{"compound": "Co2 N1 Sc8", "space_group": "C2/m", "method": "ML-r2SCAN meta-GGA", "bulk over shear modulus": 2.09}
{"compound": "amorphous Al63Ni33Hf4 oxide", "method": "ML-r2SCAN+rVV10", "remark": "a learned potential made the glass", "mean coordination of the cations": 4.69}
{"compound": "Al3 O9 Te1 V1", "space_group": "Pbcn", "method": "ML-HSE06 hybrid DFT", "predicted band gap with spin-orbit coupling [eV]": 3.54}
{"compound": "Ag1 F6 V1 Zn1", "space_group": "C2/c", "system": "300 K", "method": "ML-r2SCAN meta-GGA", "median lifetime (heat carriers) [ps]": 2.84}